Estimated by a model fitted to DFT

Crystal & Theory & Remark & Result \\
\hline
praseodymium dihydride (111) with a zirconium dodecaboride (111) overlayer & ML-estimated r²SCAN+rVV10 & - & separation work 3.06 J m⁻² \\
indium (110) with a PrHg (111) overlayer & ML-estimated r²SCAN+rVV10 & - & separation work 1.96 J m⁻² \\
orthorhombic calcium stannate (001) with a SrHg (100) overlayer & ML-estimated r²SCAN+rVV10 & this method failed a lab check: work of separation & separation work 2.33 J m⁻² \\
Sr$_2$SnS$_4$ (100) with a β-Co (110) overlayer & ML-estimated r²SCAN+rVV10 & this method failed a lab check: work of separation & separation work 1.46 J m⁻² \\
tetragonal yttrium disilicide (001) with an YPt$_2$ (100) overlayer & ML-estimated r²SCAN+rVV10 & - & separation work 3.5 J m⁻² \\
Pt$_3$Ge (112) with an iron platinum (001) overlayer & ML-estimated r²SCAN+rVV10 & - & separation work 4.49 J m⁻² \\
ferric oxide (01$\bar{1}$2) with an yttrium dihydride (111) overlayer & ML-estimated r²SCAN+rVV10 & this method failed a lab check: work of separation & separation work 1.79 J m⁻² \\
Fm-3m CoSi2(111) on I4/mcm Fe2B(101) & ML-estimated r²SCAN+rVV10 & - & separation work 3.97 J m⁻² \\
aluminum carbide (0001) with a HfRu (111) overlayer & ML-estimated r²SCAN+rVV10 & this method failed a lab check: work of separation & separation work 2.58 J m⁻² \\
TiW (100) [bcc (100)] with a Nb$_3$B$_2$ (100) overlayer & ML-estimated r²SCAN+rVV10 & - & separation work 5.25 J m⁻² \\
Ba$_2$ZnSb$_2$ (010) with a rubidium hexachloroplatinate (100) overlayer & ML-estimated r²SCAN+rVV10 & - & separation work 0.54 J m⁻² \\
lanthanum (111) on Zr-terminated strontium zirconate (010) & ML-estimated r²SCAN+rVV10 & this method failed a lab check: a work of adhesion's change between two substrates & ideal work of separation (W$_{sep}$) 1.85 J m⁻² \\
lanthanum vanadate (001) with a lutetium niobate (010) overlayer & ML-estimated r²SCAN+rVV10 & - & separation work 1.05 J m⁻² \\
cesium germanium iodide (11$\bar{2}$0) with a Sc$_3$InN (100) overlayer & ML-estimated r²SCAN+rVV10 & this method failed a lab check: work of separation & separation work 1.56 J m⁻² \\
Pmmn RuB2(001) on R-3m Y2C(0001) & ML-estimated r²SCAN+rVV10 & - & separation work 3.13 J m⁻² \\
scandium monogermanide (010) with a Ni$_2$In$_3$ (01$\bar{1}$1) overlayer & ML-estimated r²SCAN+rVV10 & - & separation work 1.69 J m⁻² \\
Ba$_2$ZrO$_4$ (001) with a barium zirconate (100) overlayer & ML-estimated r²SCAN+rVV10 & - & separation work 2.73 J m⁻² \\
NbRh$_3$ (100) with a lutetium (10$\bar{1}$0) overlayer & ML-estimated r²SCAN+rVV10 & - & separation work 4.84 J m⁻² \\
barium (110) on TiO2-terminated strontium titanate (001) & ML-estimated r²SCAN+rVV10 & this method failed a lab check: a work of adhesion's change between two substrates & ideal work of separation (W$_{sep}$) 2.01 J m⁻² \\
I-4 Ti3Ge(101) on P63/mmc V2AlC(0001) & ML-estimated r²SCAN+rVV10 & - & separation work 4.36 J m⁻² \\
sodium (110) on α-cristobalite-type silica (111) & ML-estimated r²SCAN+rVV10 & this method failed a lab check: a work of adhesion's change between two substrates & ideal work of separation (W$_{sep}$) 1.14 J m⁻² \\
rubidium selenide (110) with a NaInS$_2$ (10$\bar{1}$4) overlayer & ML-estimated r²SCAN+rVV10 & - & separation work 0.46 J m⁻² \\
zinc (10$\bar{1}$0) with a lanthanum antimonide (100) overlayer & ML-estimated r²SCAN+rVV10 & - & separation work 1.12 J m⁻² \\
lithium phosphate (101) with a magnesium orthosilicate (101) overlayer & ML-estimated r²SCAN+rVV10 & - & separation work 1.66 J m⁻² \\
palladium thiophosphate (0001) with a Pt$_2$Ge$_3$ (100) overlayer & ML-estimated r²SCAN+rVV10 & this method failed a lab check: work of separation & separation work 0.73 J m⁻² \\
P42/n Hf3Ge(100) on I4/mmm Hf3Te2(001) & ML-estimated r²SCAN+rVV10 & - & separation work 1.6 J m⁻² \\
Im-3m W(100) on P6322 Ni3N(0001) & ML-estimated r²SCAN+rVV10 & - & separation work 5.29 J m⁻² \\
Pm-3n Mo3Ge(110) on P2/c ZnWO4(010) & ML-estimated r²SCAN+rVV10 & this method failed a lab check: work of separation & separation work 1.71 J m⁻² \\
K$_2$HgO$_2$ (001) with a copper(I) bromide (110) overlayer & ML-estimated r²SCAN+rVV10 & - & separation work 0.25 J m⁻² \\
barium selenide (100) with an YRh$_2$ (100) overlayer & ML-estimated r²SCAN+rVV10 & this method failed a lab check: work of separation & separation work 1.16 J m⁻² \\
silver thiophosphate (010) with a Cu$_2$CdSiS$_4$ (010) overlayer & ML-estimated r²SCAN+rVV10 & - & separation work 0.71 J m⁻² \\
P63/mmc PtSb(10-11) on Fm-3m Al(111) & ML-estimated r²SCAN+rVV10 & - & separation work 2.62 J m⁻² \\